* Ca5Si3 on Ge(110): ML-r2SCAN meta-GGA interfacial energy -0.15 J m-2